Machine-learning estimates, not calculations

Task: estimate the ML-predicted HSE06 result for As substituting for Hf and an interstitial Cu atom side by side in m-HfO2 (remark: shallow levels aren't counted).
Answer: +3/+2 thermodynamic level below the CBM 3.57 eV

Q: What does ML-estimated HSE06 give for one N atom in an interstitial position directly beside the Fe interstitial in wurtzite AlN (remark: shallow levels aren't counted)?
A: The +3/+2 thermodynamic level below the CBM is 5.11 eV.